Predictions of a model fitted to DFT for real and hypothetical materials (not first-principles results).

ML-r2SCAN with HSE06's shift predicts that amorphous Si–B–Ti–O (23.8 at.% Si, 6.5 at.% B, 4.1 at.% Ti and 65.6 at.% O) (remark: a learned potential made the glass; this method failed a lab check) has a predicted optical band gap E_g from the Tauc plot of 5.15 eV.
ML-r2SCAN with HSE06's shift predicts that amorphous Ge–Sr–W–Si–O (24 at.% Ge, 7 at.% Sr, 2.4 at.% W, 1.4 at.% Si and 65.2 at.% O) (remark: a learned potential made the glass; this method failed a lab check) has a predicted optical band gap E_g from the Tauc plot of 4.61 eV.
ML-r2SCAN with HSE06's shift gives amorphous Co53Hf37Ir10 oxide (remark: a learned potential made the glass; this method failed a lab check) a predicted optical band gap E_g from the Tauc plot of 3.84 eV.
ML-r2SCAN with HSE06's shift gives amorphous Ti–La–Ta–Ge–O (15.1 at.% Ti, 10.7 at.% La, 4.5 at.% Ta, 4.1 at.% Ge and 65.6 at.% O) (remark: a learned potential made the glass; this method failed a lab check) a predicted optical band gap E_g from the Tauc plot of 4.43 eV.
ML-r2SCAN with HSE06's shift predicts that amorphous Te–Nb–O (28 at.% Te, 4.6 at.% Nb and 67.4 at.% O) (remark: a learned potential made the glass; this method failed a lab check) has a predicted optical band gap E_g from the Tauc plot of 3.54 eV.
ML-r2SCAN with HSE06's shift gives amorphous PTeSe (atomic ratio P:Te:Se = 12:43:45) (remark: a learned potential made the glass; this method failed a lab check) a predicted optical band gap E_g from the Tauc plot of 0.80 eV.
ML-r2SCAN with HSE06's shift predicts that amorphous Si–Ge–Al–O (19.6 at.% Si, 8.9 at.% Ge, 5.8 at.% Al and 65.7 at.% O) (remark: a learned potential made the glass; this method failed a lab check) has a predicted optical band gap E_g from the Tauc plot of 5.59 eV.
ML-r2SCAN with HSE06's shift predicts that amorphous Si–Ti–P–O (28.1 at.% Si, 3.3 at.% Ti, 1.7 at.% P and 66.9 at.% O) (remark: a learned potential made the glass; this method failed a lab check) has a predicted optical band gap E_g from the Tauc plot of 5.08 eV.
ML-r2SCAN with HSE06's shift predicts that amorphous Ti–Nb–Al–Ta–O (12.5 at.% Ti, 8.7 at.% Nb, 6.1 at.% Al, 4.8 at.% Ta and 67.9 at.% O) (remark: a learned potential made the glass; this method failed a lab check) has a predicted optical band gap E_g from the Tauc plot of 4.19 eV.
ML-r2SCAN with HSE06's shift gives amorphous Nb–P–Sr–O (22.3 at.% Nb, 5.3 at.% P, 1.8 at.% Sr and 70.7 at.% O) (remark: a learned potential made the glass; this method failed a lab check) a predicted optical band gap E_g from the Tauc plot of 4.22 eV.
ML-r2SCAN with HSE06's shift predicts that amorphous La–Zr–Si–O (17.4 at.% La, 15.6 at.% Zr, 3.3 at.% Si and 63.8 at.% O) (remark: a learned potential made the glass; this method failed a lab check) has a predicted optical band gap E_g from the Tauc plot of 5.30 eV.
ML-r2SCAN with HSE06's shift gives amorphous Si–Na–Y–O (17.8 at.% Si, 14.8 at.% Na, 9.7 at.% Y and 57.6 at.% O) (remark: a learned potential made the glass; this method failed a lab check) a predicted optical band gap E_g from the Tauc plot of 5.87 eV.
ML-r2SCAN with HSE06's shift gives amorphous GeSiSe (atomic ratio Ge:Si:Se = 54:13:33) (remark: a learned potential made the glass; this method failed a lab check) a predicted optical band gap E_g from the Tauc plot of 0.74 eV.
ML-r2SCAN with HSE06's shift gives amorphous Hf–Si–Al–O–N (21.6 at.% Hf, 12.6 at.% Si, 5.1 at.% Al, 30.4 at.% O and 30.4 at.% N) (remark: a learned potential made the glass; this method failed a lab check) a predicted optical band gap E_g from the Tauc plot of 3.74 eV.
ML-r2SCAN with HSE06's shift predicts that amorphous Hf78Pt22 oxide (remark: a learned potential made the glass; this method failed a lab check) has a predicted optical band gap E_g from the Tauc plot of 4.28 eV.
ML-r2SCAN with HSE06's shift predicts that amorphous Y–In–O (26 at.% Y, 14 at.% In and 60 at.% O) (remark: a learned potential made the glass; this method failed a lab check) has a predicted optical band gap E_g from the Tauc plot of 3.70 eV.
ML-r2SCAN with HSE06's shift predicts that amorphous Nb–Ge–Ti–O (12.8 at.% Nb, 9.4 at.% Ge, 9 at.% Ti and 68.8 at.% O) (remark: a learned potential made the glass; this method failed a lab check) has a predicted optical band gap E_g from the Tauc plot of 4.30 eV.
ML-r2SCAN with HSE06's shift predicts that amorphous ScTeS (atomic ratio Sc:Te:S = 38:21:41) (remark: a learned potential made the glass; this method failed a lab check) has a predicted optical band gap E_g from the Tauc plot of 1.85 eV.
ML-r2SCAN with HSE06's shift predicts that amorphous Si–Al–B–Sr–O (20.5 at.% Si, 7.3 at.% Al, 5.1 at.% B, 3.7 at.% Sr and 63.4 at.% O) (remark: a learned potential made the glass; this method failed a lab check) has a predicted optical band gap E_g from the Tauc plot of 6.91 eV.
ML-r2SCAN with HSE06's shift gives amorphous Lu–Ti–Zr–O (21.4 at.% Lu, 12.5 at.% Ti, 3 at.% Zr and 63.1 at.% O) (remark: a learned potential made the glass; this method failed a lab check) a predicted optical band gap E_g from the Tauc plot of 4.42 eV.
ML-r2SCAN with HSE06's shift gives amorphous Y11Te70S19 (remark: a learned potential made the glass; this method failed a lab check) a predicted optical band gap E_g from the Tauc plot of 0.70 eV.
ML-r2SCAN with HSE06's shift predicts that amorphous SnLaSr (atomic ratio Sn:La:Sr = 52:24:24) (remark: a learned potential made the glass; this method failed a lab check) has a predicted optical band gap E_g from the Tauc plot of 1.67 eV.
ML-r2SCAN with HSE06's shift predicts that amorphous Si20Zn10Se70 (remark: a learned potential made the glass; this method failed a lab check) has a predicted optical band gap E_g from the Tauc plot of 1.99 eV.
ML-r2SCAN with HSE06's shift predicts that amorphous Si66Sr21C13 oxynitride with 39% N (remark: a learned potential made the glass; this method failed a lab check) has a predicted optical band gap E_g from the Tauc plot of 4.99 eV.
ML-r2SCAN with HSE06's shift gives amorphous Ta61Al27La12 oxide (remark: a learned potential made the glass; this method failed a lab check) a predicted optical band gap E_g from the Tauc plot of 4.88 eV.
ML-r2SCAN with HSE06's shift gives amorphous Si66Ca34 oxynitride with 44% N (remark: a learned potential made the glass; this method failed a lab check) a predicted optical band gap E_g from the Tauc plot of 5.11 eV.
ML-r2SCAN with HSE06's shift gives amorphous Zr–Hf–Ti–O (22.7 at.% Zr, 8 at.% Hf, 2.7 at.% Ti and 66.7 at.% O) (remark: a learned potential made the glass; this method failed a lab check) a predicted optical band gap E_g from the Tauc plot of 4.60 eV.
ML-r2SCAN with HSE06's shift predicts that amorphous AlPTe (atomic ratio Al:P:Te = 4:13:83) (remark: a learned potential made the glass; this method failed a lab check) has a predicted optical band gap E_g from the Tauc plot of 0.55 eV.
ML-r2SCAN with HSE06's shift gives amorphous Hf59Ca31Ba10 oxide (remark: a learned potential made the glass; this method failed a lab check) a predicted optical band gap E_g from the Tauc plot of 5.50 eV.
ML-r2SCAN with HSE06's shift predicts that amorphous Al–La–O (37.2 at.% Al, 2.8 at.% La and 60 at.% O) (remark: a learned potential made the glass; this method failed a lab check) has a predicted optical band gap E_g from the Tauc plot of 6.25 eV.
ML-r2SCAN with HSE06's shift predicts that amorphous Y–La–Hf–Si–O (21.6 at.% Y, 6.1 at.% La, 5.3 at.% Hf, 4.9 at.% Si and 62 at.% O) (remark: a learned potential made the glass; this method failed a lab check) has a predicted optical band gap E_g from the Tauc plot of 5.55 eV.
ML-r2SCAN with HSE06's shift gives amorphous Ga70La30 oxide (remark: a learned potential made the glass; this method failed a lab check) a predicted optical band gap E_g from the Tauc plot of 4.30 eV.